Machine-learning estimates, not calculations

According to surrogate HSE06, one B atom in place of a host Al atom in the first coordination shell of F at a site normally held by O in α-Al2O3 (remark: shallow levels aren't counted) has a CBM-referenced depth of ε(+1/-1) of 1.46 eV.
At the estimated HSE06 level, chlorine at a carbon site paired with germanium on the carbon site in cubic diamond (C) (remark: shallow levels aren't counted) shows an energy of the +3/+2 transition below the conduction band bottom of 4.36 eV.
According to ML-predicted HSE06, the first-neighbour pair formed by interstitial Na and In on the Hf sublattice in monoclinic HfO2 (remark: shallow levels aren't counted) has a transition level above valence band (0/-2) of 5.57 eV.
At the ML-predicted HSE06 level, Ge substituting for Zr paired with Si on the Zr site in monoclinic ZrO2 (remark: shallow levels aren't counted) shows a (-3/-4) level measured from the valence band maximum of 5.2 eV.
At the ML-estimated HSE06 level, In occupying one Ga site adjacent to the Cr interstitial in β-Ga2O3 in C2/m shows an association energy for In_Ga(0) + Cr_i(+1) → In_Ga–Cr_i(+1) of 0.04 eV.
At the estimated HSE06 level, a nearest-neighbor pair of an extra, interstitial Li atom and Cu in place of one Si atom in alpha-quartz SiO2 shows a neutral-state association energy of 7.62 eV.
According to ML-HSE06, an extra Cu atom between lattice sites and one Mn atom in an interstitial position side by side in ZB GaAs has a binding energy in the neutral charge state of 0.57 eV.
According to estimated HSE06, the 1NN complex of Ta substituting for Hf with Na occupying one Zr site in HfZrO4 in Pc (an ordered alloy) (remark: shallow levels aren't counted) has a E(0/-2) − E_VBM of 1.45 eV.
At the estimated HSE06 level, the Al_In-Sb_In pair in bixbyite In2O3 in Ia-3 shows a binding energy of the +2 complex of 0.07 eV.
At the ML-predicted r2SCAN level, migration of interstitial B in GeO2 in P3121 (α-quartz, charge +3) shows a migration barrier of 0.85 eV.
According to surrogate HSE06, Sr in place of one Si atom next to a vacant Si site in β-Si3N4 (remark: shallow levels aren't counted) has a transition level below conduction band (-5/-6) of 1.52 eV.
According to ML-HSE06, arsenic in place of one gallium atom next to germanium substituting for gallium in wurtzite GaN (remark: shallow levels aren't counted) has a thermodynamic +3/+1 level above the valence band of 1.97 eV.